Estimated by a model fitted to DFT

[ML-r2SCAN+rVV10] tetragonal CoPt(001)/tetragonal BaMoO₄(112) interface (remark: this method failed a lab check: work of separation): work of separation (WoS) = 1.09 J/m^2
[ML-r2SCAN+rVV10] Pm-3m LuPd(100) on F-43m CuCl(100) (remark: this method failed a lab check: work of separation): work of separation (WoS) = 2.79 J/m^2
[ML-r2SCAN+rVV10] hcp Er(0001)/hexagonal Zn(10-10) interface: work of separation (WoS) = 2.57 J/m^2
[ML-r2SCAN+rVV10] B1 MgO(100)/cubic InAs(100) interface: work of separation (WoS) = 0.63 J/m^2
[ML-r2SCAN+rVV10] Cmcm TiSi2(021) on Pnma NiGe(101): work of separation (WoS) = 2.96 J/m^2
[ML-r2SCAN+rVV10] R-3m RbHoO2(10-14) on I4/mcm Ba3SiO5(112): work of separation (WoS) = 0.7 J/m^2
[ML-r2SCAN+rVV10] Re(0001)–scheelite-structured LiYF₄(112) interface (remark: this method failed a lab check: a work of adhesion's change between two substrates): interfacial cleavage energy = 0.6 J/m^2
[ML-r2SCAN+rVV10] Ru(0001)–orthorhombic perovskite-structured LaInO₃(010) interface (remark: this method failed a lab check: a work of adhesion's change between two substrates): interfacial cleavage energy = 2.35 J/m^2
[ML-r2SCAN+rVV10] cubic ZrC(100)/tetragonal InBi(001) interface: work of separation (WoS) = 0.87 J/m^2
[ML-r2SCAN+rVV10] tetragonal Ba₂OTe(001)/hexagonal ZnO(10-10) interface: work of separation (WoS) = 1.23 J/m^2
[ML-r2SCAN+rVV10] hexagonal Zr(0001)/hexagonal Y₅Ge₃(0001) interface: work of separation (WoS) = 2.81 J/m^2
[ML-r2SCAN+rVV10] P-3m1 SiTe2(10-10) on Im-3m W(110): work of separation (WoS) = 2.73 J/m^2
[ML-r2SCAN+rVV10] tetragonal Sn(110)/cubic ScNiSb(110) interface (remark: this method failed a lab check: work of separation): work of separation (WoS) = 1.82 J/m^2
[ML-r2SCAN+rVV10] Ce(111) on ZrO2(001) (tetragonal zirconia structure) (remark: this method failed a lab check: a work of adhesion's change between two substrates): interfacial cleavage energy = 1.96 J/m^2
[ML-r2SCAN+rVV10] FeSi-type PdGa(110)/tetragonal KAlF₄(001) interface (remark: this method failed a lab check: work of separation): work of separation (WoS) = 0.22 J/m^2
[ML-r2SCAN+rVV10] orthorhombic KO(110)/trigonal MgO₂H₂(0001) interface: work of separation (WoS) = 0.51 J/m^2
[ML-r2SCAN+rVV10] cubic LaB₆(111)/chalcopyrite MgGeP₂(100) interface (remark: this method failed a lab check: work of separation): work of separation (WoS) = 1.21 J/m^2
[ML-r2SCAN+rVV10] hexagonal NbN(10-10)/rhombohedral NaN₃(11-20) interface (remark: this method failed a lab check: work of separation): work of separation (WoS) = 0.49 J/m^2
[ML-r2SCAN+rVV10] Y(0001)–FeB-structured TiSi(210) interface (remark: this method has passed no lab check, and failed one on pairs that react): interfacial cleavage energy = 2.55 J/m^2
[ML-r2SCAN+rVV10] tetragonal Pt₂Si(112)/tetragonal MgSiAs₂(110) interface (remark: this method failed a lab check: work of separation): work of separation (WoS) = 1.94 J/m^2
[ML-r2SCAN+rVV10] pyrochlore Lu₂Sn₂O₇(110)/cubic CuI(110) interface: work of separation (WoS) = 0.43 J/m^2
[ML-r2SCAN+rVV10] Ce(111)–Nb-terminated 211 MAX-structured Nb₂AlC(0001) interface (remark: this method has passed no lab check, and failed one on pairs that react): interfacial cleavage energy = 3.44 J/m^2
[ML-r2SCAN+rVV10] hexagonal TlInS₂(0001)/tetragonal BaS₃(101) interface: work of separation (WoS) = 0.39 J/m^2
[ML-r2SCAN+rVV10] tetragonal K₂PdCl₄(001)/B1 NaI(100) interface: work of separation (WoS) = 0.18 J/m^2